Machine-learning estimates for known or invented materials (not calculations)

ML-r2SCAN run on AlN (000-1) with a Rh overlayer finished: interface energy = 2.28 J/m²
ML-HSE06 run on triclinic Sr6Ti3Cu6W5O28 in P-1 finished: optical dielectric constant = 7.02
ML-r2SCAN+rVV10 with HSE06 band edges run on Ta2O5 (100)/Au (111) interface finished: n-type barrier height = 0.85 eV
ML-r2SCAN run on trigonal CaHo3In4Ga2Au4 in P31m finished: plasma frequency = 2.99 eV
ML-PBEsol run on orthorhombic AlIn2NiPt12 in Ama2 finished: electron-phonon resistivity at 300 K = 35.4 micro-ohm cm
ML-HSE06 run on SmYO2F2 in R3m (remark: 4f levels left out) finished: estimated energy band gap = 6.53 eV
ML-r2SCAN run on cubic Sc3Ga5O12 in Ia-3d, neutral O monovacancy, O-rich chemical potentials finished: formation energy = 4.45 eV
ML-r2SCAN+rVV10 with HSE06 band edges run on P21/c Sr2B2O5(100) on F-43m BP(110) finished: valence-band offset (Sr2B2O5 minus BP) = -2.28 eV
ML-r2SCAN run on hexagonal ThPtAl in P-62m finished: ΔH_f = -1.13 eV/atom
ML-HSE06 run on monoclinic C16H12K2O6 in P21/c, N atom occupying an O lattice site (remark: further charges may be stable) finished: E(+/0) - E_VBM = 0.37 eV
ML-r2SCAN+U run on monoclinic ScPSe4 in C2/m, P and Sc on each other's sites, charge: 0 finished: site-exchange energy for two neighboring atoms = 1.73 eV
ML-r2SCAN+rVV10 run on non-crystalline 31.2Ga2O3–31.9MgO–13.8In2O3–23.2ZrO2 (mol%) (remark: a learned potential made the glass) finished: formation energy per atom = -2.43 eV/atom
ML-HSE06 run on monoclinic Ca5NiO6 (131) surface in C2/m, from the bulk band edges finished: E_vac − E_VBM = 4.92 eV
ML-r2SCAN run on orthorhombic RbNaLa2Ag(BO3)3 (010) surface in Ima2 finished: r²SCAN adsorption energy of O = 2.65 eV
ML-r2SCAN+rVV10 run on CaO (110)/AgMg (110) interface (remark: this method failed a lab check) finished: work of interfacial separation per unit area = 1.46 J/m²
ML-r2SCAN+rVV10 with HSE06 band edges run on orthorhombic Ir2Si (010)/trigonal PtS2 (0001) contact (remark: this method failed a lab check) finished: n-type barrier height = 0.55 eV